Estimated by a model fitted to DFT

{"compound": "LiC(112) with a SrSn(001) overlayer", "method": "ML-estimated r²SCAN+rVV10", "remark": "this method failed a lab check: work of separation", "work of separation [J/m²]": 0.67}